A fitted model's guesses for materials that may not exist (not calculations):

MgS/In₀.₃₁₂₅Ga₀.₆₈₇₅As₀.₅Sb₀.₅ heterojunction on a (001) InP substrate | ML-HSE06 with spin–orbit coupling (remark: this method failed a lab check) | CBO (second layer relative to the first layer) -0.81 eV
Al0.5625Ga0.4375P/GaAs0.75P0.25 on GaAs(001) | ML-HSE06 with spin–orbit coupling (remark: this method failed a lab check) | CBO (second layer relative to the first layer) 0.27 eV
CdSe₀.₆₂₅S₀.₃₇₅/Ga₀.₂₅Al₀.₇₅Sb heterojunction on a (001) GaSb substrate | ML-HSE06 with spin–orbit coupling (remark: this method failed a lab check) | CBO (second layer relative to the first layer) 1.22 eV
AlP₀.₁₂₅As₀.₈₇₅/Ga₀.₄₃₇₅Al₀.₅₆₂₅As heterojunction on a (001) GaAs substrate | ML-HSE06 with spin–orbit coupling (remark: this method failed a lab check) | CBO (second layer relative to the first layer) 0.30 eV